Approximate values: calculated results with some random noise added.

Evaluating the transition level above valence band (+3/+2) for carbon substituting for aluminum next to fluorine substituting for oxygen in alpha-Al2O3 (remark: C_Al–F_O can rearrange into a lower defect) with approximate PBE0 gives about 0.8 eV.
The table lists the approximate r2SCAN transition level above valence band (+7/+5) for carbon substituting for oxygen next to fluorine substituting for oxygen in HfO4Zr (Pc, monoclinic, ordered alloy structure) (remark: the host may rearrange around C_O–F_O(+7); C_O–F_O(+7) may not be converged; the host may rearrange around C_O–F_O(+5)) as 1.2 eV.
Our approximate r2SCAN estimate of the transition level above valence band (+4/+2) for C on O's site next to Mg on Hf's site in HfO2 (Pca21) is 1.7 eV.
We report the approximate PBE0 transition level above valence band (+2/+1) for Ba on Hf's site next to interstitial Cu in monoclinic HfO2 (P21/c) as 1.2 eV.
Property: transition level above valence band (0/-1); system: fluorine substituting for oxygen next to an oxygen-site vacancy in C-type O3Y2 (remark: F_O–v_O(-1) has rearranged away from the named sites); approximate HSE06 value: about 4.9 eV.
This section concerns phosphorus substituting for silicon next to a zirconium-site vacancy in zircon (O4SiZr) (remark: the host may rearrange around P_Si–v_Zr(+1); P_Si–v_Zr can rearrange into a lower defect), whose transition level above valence band (+1/-1) in approximate PBE0 is about 2.20 eV.
